Estimates from a network trained on simulations for real and hypothetical materials

compound & symmetry & case & method & ionization potential [eV] \\
\hline
K2PtSe2 & Immm & (001) surface, from the bulk band edges & ML-HSE06 hybrid DFT & 2.7 \\